# A fitted model's guesses for materials that may not exist

CaMg3Ti4O12 (R3) was studied in ML-DD-r2SCANH, where its predicted band gap equals 5.75 eV.

Within ML-HSE06, Ti$_{2}$TlZn$_{3}$F$_{12}$ (P3m1, no. 156) is found to have a predicted band gap of 2.14 eV.

Within ML-HSE06+D3, Ca$_{4}$BeTe$_{5}$ (R3m, no. 160) is found to have a predicted band gap of 2.30 eV.

Within ML-HSE06, LiCa$_{3}$SiS$_{3}$ (I$\bar{4}$3m, no. 217) is found to have a predicted band gap of 2.10 eV.

Within ML-HSE06, SrLa4Se5 (C2/m) is found to have a predicted band gap of 0.00 eV.

Nb$_{7}$Se$_{3}$S$_{9}$ (Pmn2$_{1}$, no. 31) was studied in ML-HSE06, where its predicted band gap equals 0.00 eV.

EuH$_{10}$C$_{9}$NO$_{12}$ (P$\bar{1}$, no. 2) was studied in ML-HSE06, where its predicted band gap equals 2.66 eV.

Within ML-GW (G0W0 from r2SCAN), SrMn(CO3)2 (P63/m) is found to have a predicted band gap of 6.31 eV.

NaZr2Mn4Ge3 (P4/nmm) was studied in ML-HSE06, where its predicted band gap equals 0.00 eV.

Within ML-HSE06, Ti2Se9 (C2/c) is found to have a predicted band gap of 1.38 eV.

BaIn$_{4}$O$_{7}$ (C2/c, no. 15) was studied in ML-HSE06, where its predicted band gap equals 2.88 eV.

Within ML-GW (G0W0 from r2SCAN), NaHf$_{2}$AgAs$_{2}$O$_{8}$ (Cc, no. 9) is found to have a predicted band gap of 5.12 eV.

Within ML-HSE06, Ca$_{4}$Ta$_{3}$MnO$_{12}$ (P6mm, no. 183) is found to have a predicted band gap of 0.78 eV.

CrBi$_{2}$Br$_{6}$Cl$_{3}$ (C2/m, no. 12) was studied in ML-HSE06, where its predicted band gap equals 2.97 eV.

Within ML-HSE06, CuCsPdSe$_{3}$ (Cmcm, no. 63) is found to have a predicted band gap of 0.00 eV.

Within ML-HSE06, Cu$_{6}$Ge$_{4}$Pt$_{2}$O$_{15}$ (Pbcm, no. 57) is found to have a predicted band gap of 2.17 eV.